Machine-learning estimates:

With ML-DFT-r2SCAN, we obtain for Hf₃ZrAu₄ in Pm a formation energy of -0.5 eV per atom.

Calculations on V₂Mo₄O₉ in Pbcn with ML-r2SCAN+U yield a formation energy of -2.1 eV per atom.